ML estimates for materials that may not exist:

We ran ML-r2SCAN+rVV10 with HSE06 band edges on P63/mcm Zr5Al3C(10-11) on I-42d MgGeP2(001) (remark: this method failed a lab check) and found that its Schottky barrier height for electrons is 0.92 eV.